Machine-learning estimates for possibly hypothetical materials (not simulated directly).

Crystal, Space group, System, Theory, Remark, Result
Bi2O3S2, Cmme, -, ML-DFT-HSE06, -, predicted band gap 1.2 eV
Mg8Si18O41(AlO3)2, C2, -, ML-DFT-r2SCAN, -, electronic permittivity 2.4
W3C2O2, R-3m, "neutral O vacancy, O-rich", ML-DFT-r2SCAN, -, formation energy 4.7 eV
ordered Sr0.5Ca0.5LiLaO3, Cmmm, "(201) facet, from the bulk band edges", ML-DFT-HSE06, -, ionization energy 4.9 eV
CrCuCaSe3, P21/m, "neutral vacancy on the Se sublattice, Se-rich chemical potentials", ML-r2SCAN+rVV10, -, formation energy 2.6 eV
cubic Ba3SnO (100)/orthorhombic Bi2TeO5 (100), -, -, ML-r2SCAN+rVV10 with HSE06 band edges, this method failed a lab check, electron barrier 0.4 eV
amorphous Si42Ge35Se23, -, -, ML-r2SCAN with HSE06's shift, a learned potential made the glass; this method failed a lab check, predicted Tauc gap 1.0 eV
Y2SiO5 (−111) with a Be (0001) overlayer, -, -, ML-r2SCAN+rVV10, this method failed a lab check, work of separation 1.1 J/m²
ordered Cs0.75Rb2.25CuO, Pm-3m, -, ML-r2SCAN+rVV10, -, hole mass 2.8 m_e
interface of In0.375Ga0.625As0.875P0.125 with In0.0625Al0.5Ga0.4375As grown on InP(110), -, -, ML-HSE06 + spin-orbit coupling, this method failed a lab check, electron barrier from the first layer into the second 0.5 eV
Nb4Ca5O15, P-3c1, -, ML-DFT-r2SCAN, -, mean electron effective mass 2.4 m_e
HgNa4Sb2, R-3m, -, ML-r2SCAN+rVV10, -, predicted band gap 0.9 eV
rhombohedral Ti5Al2C3 (0001)/orthorhombic CdP2 (100), -, -, ML-r2SCAN+rVV10 with HSE06 band edges, this method failed a lab check, electron barrier 0.9 eV
FeAuAl, F-43m, (311) surface, ML-DFT-r2SCAN, -, surface energy 1.2 J/m2
InTe2, P-1, "(010) facet, from the bulk band edges", ML-DFT-HSE06, -, ionization energy 5.0 eV
In2Mn2O3Se2, I4/mmm, -, ML-DFT-r2SCAN, -, shear modulus 40 GPa
amorphous Ge41Ga23Te23Se13, -, -, ML-DFT-r2SCAN, a learned potential made the glass, static dielectric constant 19
NaCl-type KH (110) on tetragonal TiAlN2 (001) [rock salt (100)], -, -, ML-r2SCAN+rVV10, this method failed a lab check, work of separation 1.0 J/m²
orthorhombic Ti3B4 (001)/cubic CoAl2O4 (110), -, -, ML-r2SCAN+rVV10 with HSE06 band edges, this method failed a lab check, electron barrier 2.5 eV
α-silicon nitride-structured Si3N4 (10−10) with an Al3Sc (111) overlayer, -, -, ML-r2SCAN+rVV10, this method failed a lab check, work of separation 2.4 J/m²
Zn4Au6Ag, I-42m, -, ML-DFT-r2SCAN, -, shear modulus 22 GPa
CsAl(PO4)2, P-6, -, ML-r2SCAN+U, -, hole mass 4 m_e
NbTlB2O6, Pmn21, -, ML-DFT-r2SCAN, without LO-TO splitting, highest zone-center phonon frequency 1493 cm-1
trigonal GaPO4 (0001) on cubic GaAs (110), -, -, ML-r2SCAN+rVV10, this method failed a lab check, work of separation 1.1 J/m²
Mn2Zn4Ca2As2Te5, I-4m2, -, ML-DFT-HSE06, -, predicted band gap 1.5 eV
zinc blende-structured BN (110) with a Mo (110) overlayer, -, -, ML-r2SCAN+rVV10, this method failed a lab check, work of separation 2.8 J/m²
Cd3SeS2, Fdd2, S on the Cd site, ML-DFT-HSE06, further charges may be stable, transition level above valence band (0/-1) 1.6 eV
interface of β-Al0.5In0.25Ga1.25O3 with β-Al1.25In0.25Ga0.5O3 grown on β-AlGaO3(001), -, -, an ML model of a dielectric-dependent hybrid + spin-orbit coupling, this method failed a lab check, electron barrier from the first layer into the second 0.5 eV
In2Tl2La3Sr3C6, I4/mmm, (112) facet, ML-DFT-r2SCAN, -, surface energy 0.6 J/m2
Sb3N5, C2/c, "(11-1) facet, from the bulk band edges", ML-DFT-HSE06, -, ionization energy 5.6 eV
interface of Hg0.0625Cd0.5Mg0.4375S0.125Se0.75Te0.125 with InxAl1−xAs (x = 0.4375) grown on GaAs0.375Sb0.625(110), -, -, ML-HSE06 + spin-orbit coupling, this method failed a lab check, hole barrier from the first layer into the second -0.7 eV
Y (10-10)/single-layer phosphorene contact, -, -, ML-r2SCAN+rVV10, -, unrelaxed work of separation 4.5 J/m²